Formula	Space group	Case	Method	Remark	Result
La4ON	P4/nmm	(001) surface	ML-r²SCAN	-	surface energy 0.7 J/m^2
FeNi₃/Ge(111) stack	-	-	ML-r2SCAN with HSE06 band edges	this method failed a lab check	electron Schottky barrier 0.6 eV
Cu1 F6 Hf1	Fm-3m, cubic	-	ML-r2SCAN+U	-	modulus of rigidity 29 GPa
largely disordered Tl₃W/a-Al₂O₃ stack, interfacial oxygen 7 nm⁻²	-	-	ML-r²SCAN	a learned potential made the glass; this method failed a lab check	effective work function (EWF) 4.8 eV